a-Y0.48Si0.46Al0.06O1.195N0.357 / an ML model of a learned potential / mass density: 4.03 g cm⁻³
amorphous Te28S72 / an ML model of a learned potential / mass density: 3.37 g cm⁻³
amorphous 73.4SiO2·21.5Al2O3·5.1Y2O3 / an ML model of a learned potential / mass density: 2.60 g cm⁻³
amorphous 51.5SiO2·17Ta2O5·31.6MgO / an ML model of a learned potential / mass density: 4.21 g cm⁻³